Surrogate-model predictions

Q: What does ML-estimated r2SCAN+rVV10 give for a Pt$_2$Ge$_3$ (201)/Nb$_2$Se$_3$ (10-1) junction?
A: The work of separation is 0.97 J/m².

Q: What does ML-estimated r2SCAN+rVV10 give for a ThO$_2$ (110)/GeSe (001) junction?
A: The work of separation is 0.85 J/m².

Q: What does ML-estimated r2SCAN+rVV10 give for a PdGa (100)/TaO$_2$ (110) junction?
A: The work of separation is 1.19 J/m².

Task: estimate the ML-estimated r2SCAN+rVV10 result for a CsICl$_2$ (10-11)/YF$_3$ (010) junction.
Answer: work of separation 0.2 J/m²